Machine-learning estimates, not calculations

estimated r2SCAN+rVV10 gives Pm-3m HoTl(110) on Pmc2₁ AlGaN₂(010) [wurtzite (10-10)] (remark: this method failed a lab check: work of separation) a work of separation W_sep of 2.42 J/m².

estimated r2SCAN+rVV10 predicts that Cmmm Nb5B6(010) on I-42d AgGaS2(101) (remark: this method failed a lab check: work of separation) has a work of separation W_sep of 2.78 J/m².

estimated r2SCAN+rVV10 gives Pt3Sn(111) on SnO2-ended BaSnO3(001) (cubic perovskite structure) (remark: this method failed a lab check: a work of adhesion's change between two substrates) a work of separation W_sep of 1.6 J/m².

estimated r2SCAN+rVV10 predicts that Fm-3m Al(100) on P4/mmm CuAu(001) has a work of separation W_sep of 3.75 J/m².

estimated r2SCAN+rVV10 gives Pnma ZrPtGe(001) on R-3m NaYS₂(10-11) (remark: this method failed a lab check: work of separation) a work of separation W_sep of 1.41 J/m².

estimated r2SCAN+rVV10 predicts that P6₃/mmc Pt₂B(0001) on C2/c BiO₂(100) (remark: this method failed a lab check: work of separation) has a work of separation W_sep of 0.92 J/m².

estimated r2SCAN+rVV10 predicts that the Na(110)/B-terminated ScB₂(0001) interface (remark: this method has passed no lab check, and failed one on pairs that react) has a work of separation W_sep of 2.29 J/m².

estimated r2SCAN+rVV10 gives P6₃/mmc Ti₂GaC(0001) on Cmmm Ta₅B₆(010) a work of separation W_sep of 5.8 J/m².

estimated r2SCAN+rVV10 predicts that P6/mmm LaZn₅(0001) on I-42m V₃S(101) has a work of separation W_sep of 2.9 J/m².

estimated r2SCAN+rVV10 gives P-6m2 WN(10-10) on Pnnm PtGe₂(101) a work of separation W_sep of 1.3 J/m².

estimated r2SCAN+rVV10 gives P63/mmc Zn(0001) on R-3c LaAlO3(0001) (remark: this method failed a lab check: work of separation) a work of separation W_sep of 0.71 J/m².

estimated r2SCAN+rVV10 gives P6/mmm AlB₂(0001) on R-3c InF₃(10-14) (remark: this method failed a lab check: work of separation) a work of separation W_sep of 1.85 J/m².

estimated r2SCAN+rVV10 gives R-3c LaCuO3(01-12) on Fd-3m NdPt2(100) a work of separation W_sep of 5.59 J/m².

estimated r2SCAN+rVV10 gives Fm-3m YSb(100) on P21/m ZrS3(001) (remark: this method failed a lab check: work of separation) a work of separation W_sep of 0.38 J/m².

estimated r2SCAN+rVV10 gives P6₃/mmc Zr₃Al₃C₅(0001) on P6₃/mmc AuSn(10-10) a work of separation W_sep of 2.05 J/m².

estimated r2SCAN+rVV10 gives P6₃/mmc NbSe₂(0001) on Fm-3m Pd(111) a work of separation W_sep of 1.76 J/m².

estimated r2SCAN+rVV10 gives I4/mmm In(001) on Fm-3m TiC(100) a work of separation W_sep of 1.6 J/m².

estimated r2SCAN+rVV10 predicts that Fm-3m LaBi(100) on P6₃/mmc AuSn(10-11) has a work of separation W_sep of 1.25 J/m².

estimated r2SCAN+rVV10 predicts that R-3m As(0001) on C2/m Pt₃Si(11-1) has a work of separation W_sep of 1.48 J/m².

estimated r2SCAN+rVV10 predicts that Fd-3m MgCu₂(110) on P2₁/c Ba₃As₁₄(010) (remark: this method failed a lab check: work of separation) has a work of separation W_sep of 1.61 J/m².

estimated r2SCAN+rVV10 predicts that P3₂21 SiO₂(10-11) on Fm-3m CdF₂(111) has a work of separation W_sep of 2.19 J/m².

estimated r2SCAN+rVV10 predicts that F-43m CdTe(100) on Pn-3m SiC₂N₄(110) has a work of separation W_sep of 0.27 J/m².

estimated r2SCAN+rVV10 predicts that P6₃/mmc Lu(0001) on Immm Ti₃B₄(001) has a work of separation W_sep of 2.87 J/m².

estimated r2SCAN+rVV10 predicts that the TiAl(101)/CoSi(110) interface (remark: this method has passed no lab check, and failed one on pairs that react) has a work of separation W_sep of 3.23 J/m².

estimated r2SCAN+rVV10 gives Im-3m Cs(111) on Fm-3m VN(100) a work of separation W_sep of 0.49 J/m².

estimated r2SCAN+rVV10 gives Pbcn V₂C(010) on P2₁/c Pt₅Se₄(001) a work of separation W_sep of 2.74 J/m².

estimated r2SCAN+rVV10 predicts that the La(001)/ZrSi(111) interface (remark: this method has passed no lab check, and failed one on pairs that react) has a work of separation W_sep of 2.25 J/m².

estimated r2SCAN+rVV10 gives P63/mmc Ti2AlC(0001) on R-3m RbErO2(0001) (remark: this method failed a lab check: work of separation) a work of separation W_sep of 0.34 J/m².

estimated r2SCAN+rVV10 gives Fm-3m PtIn₂(111) on P4/mmm MnPd(001) a work of separation W_sep of 2.5 J/m².

estimated r2SCAN+rVV10 gives Fd-3m LaRh2(100) on Fm-3m Au(100) a work of separation W_sep of 2.82 J/m².

estimated r2SCAN+rVV10 gives P6/mmm YSi2(11-20) on Fm-3m HoAs(100) a work of separation W_sep of 1.04 J/m².

estimated r2SCAN+rVV10 gives the Zn(0001)/TiB(210) interface (remark: this method has passed no lab check, and failed one on pairs that react) a work of separation W_sep of 2.64 J/m².